Predictions of a model fitted to DFT for materials that may not exist (not simulated directly)

[ML-r²SCAN] Pt2YB(100) surface (Pnma, orthorhombic): adsorption energy of O by r2SCAN = -1.67 eV
[ML-r²SCAN with HSE06 band edges] interface between Y5Ge3 and Ga2AsP(001) (remark: this method failed a lab check): electron barrier = 0.73 eV
[ML-r²SCAN] Ta3Pr3C8(011) surface (P2_1/c, monoclinic): surface energy = 1.58 J/m²
[ML-r²SCAN] Fe3MnAl4 (Cmmm), (021) surface: work function = 4.26 eV